film of Pd (001) on rock salt-structured TaC (110); ML-r2SCAN+rVV10 (remark: this method failed a lab check); work of separation 4.53 J m-2
HfPd<sub>2</sub>Y<sub>3</sub> [P4/nmm]; ML-DFT-r2SCAN; ΔE<sub>f</sub> -0.55 eV per atom
Hf<sub>3</sub>Pd<sub>12</sub>Sn<sub>3</sub>Sr<sub>4</sub> [Imm2]; ML-DFT-r2SCAN; ħω_p 2.58 eV
cubic BaF<sub>2</sub> (111)/cubic LiBr (100); ML-r2SCAN+rVV10 with HSE06 band edges; valence band offset of BaF<sub>2</sub> with respect to LiBr -2.99 eV
aluminum containing dissolved chlorine at 600 kelvin; ML-DFT-r2SCAN; grain boundary segregation free energy -1.41 eV
(SF3)(SbF4) [R3]; ML-optB86b-vdW; bulk modulus K 9.8 GPa
Ce3Mn4Ge4 [Immm]; ML-DFT-r2SCAN; ΔE<sub>f</sub> -0.61 eV per atom
amorphous Ni83Al17 oxide; ML-r2SCAN+rVV10 (remark: a learned potential made the glass); Young's modulus (Y) 112 GPa
As<sub>2</sub>BaGa<sub>2</sub>O<sub>7</sub> [Pnma]; ML-DFT-r2SCAN; G 22.4 GPa
As<sub>3</sub>ScSe<sub>6</sub> [Pmn2<sub>1</sub>], temperature: 300; ML-DFT-r2SCAN; r2SCAN-BTE orientationally averaged lattice thermal conductivity at 300 K in the isotopically pure limit 1.02 W/(m K)
Ga<sub>8</sub>Ge<sub>4</sub>Sb<sub>36</sub>Te<sub>52</sub> glass; ML-DFT-r2SCAN (remark: a learned potential made the glass); ε(0) 38.2
Ga<sub>3</sub>Mg<sub>3</sub>Ti [R-3m]; ML-r2SCAN, quasi-harmonic to first order; average linear CTE at 300 K (r2SCAN) 16.5 ×10⁻⁶ K⁻¹
Al<sub>0.78</sub>La<sub>0.12</sub>Y<sub>0.07</sub>Ti<sub>0.03</sub>O<sub>1.515</sub> glass; ML-DFT-r2SCAN (remark: a learned potential made the glass); ε(0) 11.8
Ti<sub>3</sub>C<sub>2</sub>Cl<sub>2</sub>/1L PbI<sub>2</sub> contact; ML-r2SCAN+rVV10 with HSE06 band edges (remark: this method failed a lab check); φ<sub>Bn</sub> 0.38 eV
Ca2Sn3O8 [R-3m], (01-15) surface, from the bulk band edges; ML-DFT-r2SCAN; valence band maximum below the vacuum level 7.06 eV
Fe<sub>4</sub>Rh<sub>5</sub> (110) [Cm]; ML-DFT-r2SCAN; surface energy γ 2.33 J m-2
NaNd<sub>2</sub>O<sub>6</sub>Re [P2<sub>1</sub>/c]; ML-DFT-HSE06; high-frequency dielectric constant ε<sub>∞</sub> 4.37
film of Ir (111) on rock salt-structured KCl (110); ML-r2SCAN+rVV10 with HSE06 band edges; φ<sub>Bn</sub> 3.27 eV
O<sub>2</sub>Pr<sub>2</sub>Te [I4/mmm]; ML-DFT-r2SCAN; static dielectric constant κ 20.4
Ta2Co on Ge(111); ML-r2SCAN with HSE06 band edges (remark: this method failed a lab check); φ<sub>Bn</sub> 0.59 eV
amorphous Fe73Hf14B13; ML-DFT-r2SCAN (remark: a learned potential made the glass); energy of formation 0.01 eV per atom
junction between SrZr<sub>0.5</sub>Ti<sub>0.5</sub>O<sub>3</sub> and KTa<sub>0.25</sub>Nb<sub>0.75</sub>O<sub>3</sub> (substrate: BiScO<sub>3</sub>(001)); an ML model of a dielectric-dependent hybrid with spin–orbit coupling (remark: this method failed a lab check); conduction band offset of KTa<sub>0.25</sub>Nb<sub>0.75</sub>O<sub>3</sub> with respect to SrZr<sub>0.5</sub>Ti<sub>0.5</sub>O<sub>3</sub> -1.35 eV
SrSi in contact with GaN (10-10); ML-DFT-r2SCAN; γ<sub>int</sub> 0.77 J m-2
junction between MgS<sub>0.875</sub>Te<sub>0.125</sub> and ZnS (substrate: GaAs(110)); ML-HSE06 with spin–orbit coupling (remark: this method failed a lab check); valence band offset of MgS<sub>0.875</sub>Te<sub>0.125</sub> with respect to ZnS -0.11 eV